Machine-learning estimates, not calculations

{"compound": "monoclinic HfO2", "space_group": "P21/c", "system": "N on O's site next to interstitial Co", "method": "ML-estimated HSE06 hybrid DFT", "pair binding energy ((N_O–Co_i)[1+] formed from N_O[1−] + Co_i[2+], isolated defects minus complex) [eV]": 0.99}
{"compound": "SiC", "space_group": "F-43m", "system": "Sn migration by the vacancy mechanism, 3C, on Si's site, paired with a vacancy of Si, charge -2", "method": "ML-predicted r2SCAN meta-GGA", "migration barrier [eV]": 3.86}